Estimated by a model fitted to DFT

rock salt-structured KBr(001) with a Ga(010) overlayer by ML-r2SCAN+rVV10 (remark: this method failed a lab check: a work of adhesion's change between two substrates) → work of separation 0.33 J/m²
V₃Ge(111) [Pm-3n]/LaMg(111) [Pm-3m] by ML-r2SCAN+rVV10 → work of separation 2.52 J/m²
Sb(01-15) [R-3m]/ZnGeO₃(0001) [R-3] by ML-r2SCAN+rVV10 (remark: this method failed a lab check: work of separation) → work of separation 0.39 J/m²
Au(111) [Fm-3m]/CsF(100) [Fm-3m] by ML-r2SCAN+rVV10 (remark: this method failed a lab check: work of separation) → work of separation 0.35 J/m²
NdCd(100) [Pm-3m]/PrMg(100) [Pm-3m] by ML-r2SCAN+rVV10 → work of separation 2.48 J/m²
In(110) [I4/mmm]/BiVO₄(11-1) [C2/c] by ML-r2SCAN+rVV10 (remark: this method failed a lab check: work of separation) → work of separation 0.61 J/m²
Im-3m Mo(110) on R-3m KNdS2(10-14) by ML-r2SCAN+rVV10 (remark: this method failed a lab check: work of separation) → work of separation 1.39 J/m²
PbBrF(001) [P4/nmm]/SiC(110) [F-43m] by ML-r2SCAN+rVV10 → work of separation 0.44 J/m²
P-62m TaN(10-11) on P6322 Ni3N(11-21) by ML-r2SCAN+rVV10 → work of separation 3.46 J/m²
DyH₂(111) [Fm-3m]/TiO₂(100) [P4₂/mnm] by ML-r2SCAN+rVV10 (remark: this method failed a lab check: work of separation) → work of separation 1.78 J/m²
I4/mmm Dy2O2Te(101) on P42/mnm MgF2(110) by ML-r2SCAN+rVV10 → work of separation 0.93 J/m²
Ta₃N₅(001) [Cmcm]/BiGaO₃(100) [Pcca] by ML-r2SCAN+rVV10 → work of separation 2.04 J/m²
K(110) on V-ended VB2(0001) (aluminium diboride structure) by ML-r2SCAN+rVV10 (remark: this method has passed no lab check, and failed one on pairs that react) → work of separation 0.82 J/m²
CuAl2-structured Ni₂B(112) with a Sb(0001) overlayer by ML-r2SCAN+rVV10 (remark: this method has passed no lab check, and failed one on pairs that react) → work of separation 1.95 J/m²
LaGaO₃(100) [Pnma]/Ga₂Se₃(010) [Cc] by ML-r2SCAN+rVV10 → work of separation 1.1 J/m²
As₂SO₆(001) [P2₁2₁2]/TiO₂(100) [P4₂/mnm] by ML-r2SCAN+rVV10 → work of separation 0.42 J/m²
Fm-3m Co(110) on Pm-3m Sc3InN(111) by ML-r2SCAN+rVV10 → work of separation 3.69 J/m²
Ta(110) [Im-3m]/LaScO₃(100) [Pnma] by ML-r2SCAN+rVV10 (remark: this method failed a lab check: work of separation) → work of separation 2.12 J/m²
LaMg(100) [Pm-3m]/V(110) [Im-3m] by ML-r2SCAN+rVV10 → work of separation 2.59 J/m²
NdHg(110) [Pm-3m]/Pd(111) [Fm-3m] by ML-r2SCAN+rVV10 → work of separation 3.43 J/m²
Cu(111) [Fm-3m]/Ag₅SbS₄(010) [Cmc2₁] by ML-r2SCAN+rVV10 (remark: this method failed a lab check: work of separation) → work of separation 1.49 J/m²
Fe₃O₄(100) [Fd-3m]/Ba₂BiSbO₆(11-20) [R-3] by ML-r2SCAN+rVV10 (remark: this method failed a lab check: work of separation) → work of separation 1.31 J/m²
FeAl₃Si₂(110) [Pbcn]/RbNdSe₂(10-14) [R-3m] by ML-r2SCAN+rVV10 (remark: this method failed a lab check: work of separation) → work of separation 0.89 J/m²
Cs₂TeCl₆(100) [Fm-3m]/CaO(100) [Fm-3m] by ML-r2SCAN+rVV10 → work of separation 0.21 J/m²